Estimated by a model fitted to DFT

{"formula": "HfO₂", "sg": "Pca2₁, #29", "case": "nearest-neighbor Oᵢ–As_{Hf} pair", "xc": "surrogate HSE06 hybrid DFT", "remark": "shallow levels aren't counted", "(+/−) thermodynamic transition level above the valence band edge [eV]": 2.07}
{"formula": "alpha-Al₂O₃", "sg": "R3̄c, #167", "case": "nearest-neighbor Nᵢ–Nb_{Al} pair", "xc": "ML-estimated HSE06 hybrid DFT", "remark": "shallow levels aren't counted", "(−/2−) thermodynamic transition level above the valence band edge [eV]": 7.62}